Machine-learning estimates, not calculations

baddeleyite-type HfO2, N interstitial paired with Sc substituting for Hf at nearest-neighbour distance / surrogate HSE06 / binding energy (positive if they attract) (Sc_Hf(-1) + N_i(+2) → Sc_Hf–N_i(+1)) 0.93 eV
α-Al2O3, first-neighbour pair formed by Zn occupying one Al site and the Mo-on-Al substitution / ML-HSE06 / binding energy (positive if they attract) (Fermi level at mid-gap) 0.57 eV